These calculated values have been blurred a little, so none is exact.

We report the approximate DFT-HSE06 transition level ε(+/2-) measured down from the CBM for the (W(Hf)–V(Hf)) defect complex in monoclinic HfO2 (remark: the host may rearrange around W_Hf–v_Hf(+1); W_Hf–v_Hf can rearrange into a lower defect) as 4.1 eV.
For the (Ga(Ge)–S(Ge)) defect complex in α-Ge, the approximate DFT-HSE06 transition level ε(+/0) measured down from the CBM is about -0.24 eV.
With the approximate DFT-HSE06 functional, the transition level ε(0/-) measured down from the CBM for the (F(O)–Sc(Mg)) defect complex in periclase (MgO) (remark: at or just beyond a band edge in HSE06) works out to -0.51 eV.
Based on approximate DFT-HSE06, the transition level ε(+/0) measured down from the CBM for the point defect Na(Ca) in fluorite CaF2 is estimated at 8.70 eV.
In the case of the (Mo(In)–Sn(In)) defect complex in cubic In2O3, the transition level ε(4+/3+) measured down from the CBM from approximate DFT-HSE06 is 1.41 eV.
Approximate DFT-HSE06 | the (Al(Ti)–Ga(Ti)) defect complex in rutile (TiO2) (remark: sensitive to the host's soft mode; the host may rearrange around Al_Ti–Ga_Ti(+1)) | transition level ε(+/0) measured down from the CBM | about 2.42 eV
With exchange and correlation described by approximate DFT-HSE06, the transition level ε(0/-) measured down from the CBM for C on Si's site next to Ti on Si's site in 4H-SiC (P63mc) is about 0.3 eV.
In approximate DFT-HSE06, the transition level ε(4+/+) measured down from the CBM associated with F on O's site next to N on O's site in rutile GeO2 (P42/mnm) (remark: F_O–N_O(+4) may not be converged) is about 3.7 eV.
Approximate DFT-HSE06 | the (W(In)–F(i)) defect complex in InGaZnO4 (P2/m, long-range-ordered alloy) | transition level ε(2+/+) measured down from the CBM | -0.07 eV
This section concerns the (As(N)–Cd(Ga)) defect complex in wurtzite GaN (P63mc) (remark: As_N–Cd_Ga can rearrange into a lower defect), whose transition level ε(0/-) measured down from the CBM in approximate DFT-HSE06 is about 1.96 eV.
Approximate DFT-HSE06 transition level ε(-/2-) measured down from the CBM for the (Al(Si)–Au(Si)) defect complex in diamond cubic Si (Fd-3m): 0.36 eV.
For a system consisting of Zn on Ga's site next to a vacancy of Ga in zinc-blende GaP (F-43m) (remark: the host may rearrange around Zn_Ga–v_Ga(-2); Zn_Ga–v_Ga can rearrange into a lower defect), the approximate DFT-HSE06 transition level ε(2-/3-) measured down from the CBM is about 0.64 eV.
Estimated transition level ε(+/0) measured down from the CBM for F on O's site next to a vacancy of O in cubic Y2O3 (Ia-3) (approximate DFT-HSE06): 0.9 eV.
Next is N on Si's site next to a vacancy of Si in diamond cubic Si (Fd-3m), where approximate DFT-HSE06 puts the transition level ε(0/-) measured down from the CBM at about 0.41 eV.
